These calculated values have been blurred a little, so none is exact.

Using approximate HSE, we find that the metastable (+/2+) thermodynamic transition level below the conduction band edge for the $\mathrm{Vac_{N}}$–$\mathrm{C_{N}}$ pair in β-silicon nitride is about 4.30 eV.
Property: average segregation energy per defect; system: a Σ = 17 (410) CSL boundary in copper whose large-volume site is occupied by a substitutional sulfur impurity; approximate r²SCAN value: -1.20 eV.
The approximate HSE prediction for the E$_{bind}$ (positive means attraction) for Fermi level at the conduction band minimum of the $\mathrm{Te_{As}}$–$\mathrm{Be_{Ga}}$ pair in cubic gallium arsenide is about 0.8 eV.
For a tetragonal Sr$_{2}$TiO$_{4}$(001)/cubic Th$_{3}$P$_{4}$(100) stack, approximate r2SCAN+rVV10 with HSE06 band edges gives the E$_{c}$(Sr$_{2}$TiO$_{4}$) - E$_{c}$(Th$_{3}$P$_{4}$) as -0.25 eV.
Approximate HSE (2-/0) thermodynamic transition level above the valence band edge for the $\mathrm{F_{O}}$–$\mathrm{B_{Si}}$ pair in zircon-type hafnium silicate: 7.35 eV.
The energy change on moving the solute from the main interface site to a substitutional site in the 6th Si atomic layer for S substituting for Ge or Si at the Si$_{0.5}$Ge$_{0.5}$/Si(111) heterointerface (incorporated dose: 1.95x10^14 at/cm2) (remark: the alloy is an ordered stand-in), according to approximate r²SCAN, is about 0.0 eV.
Checked the approximate HSE 3D migration barrier for Sb hopping between interstitial positions in zinc-blende aluminum arsenide (F$\bar{4}$3m, #216, q=+1) and got 1.0 eV.
For tin occupying the silicon site at the interface of GaP grown on (001)-oriented silicon (incorporated dose: 1.69x10^14 at/cm2), the energy difference ΔE for Si-site substitution in bulk-like Si, measured from the main interface site at the approximate HSE level of theory is about 0.1 eV.
Within approximate r²SCAN, the impurity transfer energy from bulk In$_{0.5}$Ga$_{0.5}$P to bulk In$_{0.5}$Al$_{0.5}$P for Se_P at the In$_{0.5}$Al$_{0.5}$P/In$_{0.5}$Ga$_{0.5}$P(001) interface (incorporated dose: 1.55x10^14 at/cm2) comes to about 0.05 eV.
The approximate r2SCAN+rVV10 ideal work of separation for a rhombohedral KPrO$_{2}$(0001)/trigonal ZrS$_{2}$(0001) stack is about 0.37 J/m^2.
